Machine-learning estimates, not calculations

When Be on Ga's site next to interstitial O in zinc-blende GaAs [F-43m] is calculated with estimated hybrid DFT (HSE06), the pairing energy for Be_Ga (q = -1) + O_i (q = 0) → (Be_Ga–O_i) (q = -1) (energy released on pairing) is 0.35 eV.
We ran surrogate hybrid DFT (HSE06) on a vacancy of O next to interstitial F in bixbyite In2O3 [Ia-3] and found that its pairing energy for V_O (q = +2) + F_i (q = 0) → (V_O–F_i) (q = +2) (energy released on pairing) is 0.67 eV.